crystal	symmetry	case	functional	remark	result
Li8N2Te	I41md	C on the N site, at the chemical potential limit most favorable to the defect	ML-r2SCAN with HSE06 band edges	further charges may be stable	formation energy with the Fermi level at midgap 2.0 eV
Ga3InN4	Cm	Cd on the Ga site	an ML model of the study of a defect (r2SCAN, against HSE06's band edges, with one trapped carrier's self-interaction removed)	further charges may be stable	defect formation energy (DFE) with EF at the center of the band gap, under defect-favoring growth conditions 2.2 eV
RhCuO2	P63/mmc	Rh-on-Cu antisite defect, at the chemical potential limit most favorable to the defect	ML-r2SCAN with HSE06 band edges	further charges may be stable	formation energy with the Fermi level at midgap 1.1 eV
RuSnBaO6	P-31c	N on the O site, at the chemical potential limit most favorable to the defect	ML-r2SCAN with HSE06 band edges	further charges may be stable	formation energy with the Fermi level at midgap 3.4 eV
RbLaGa4S8	P21212	Rb vacancy, in the growth that favours it most	ML-r2SCAN with HSE06 band edges	further charges may be stable	formation energy with the Fermi level at midgap 0.2 eV
Ca2AuSb	Fm-3m	Al on Sb's site, in the growth that favours it most	ML-r2SCAN+rVV10 with HSE06 band edges	further charges may be stable	formation energy with the Fermi level at midgap 1.1 eV
Hf7SiO16	P1	interstitial Se	an ML model of the study of a defect (r2SCAN, against HSE06's band edges)	further charges may be stable	defect formation energy (DFE) with EF at the center of the band gap, under defect-favoring growth conditions 4.9 eV
Rb4PoO4	P-1	interstitial Rb	an ML model of the study of a defect (r2SCAN, against HSE06's band edges, with one trapped carrier's self-interaction removed)	further charges may be stable	defect formation energy (DFE) with EF at the center of the band gap, under defect-favoring growth conditions 1.1 eV